At the ML-r²SCAN+rVV10 level, rhombohedral cobalt(III) bromide (CoBr3) in R-3m shows a CBM effective mass of 3.1 m_e.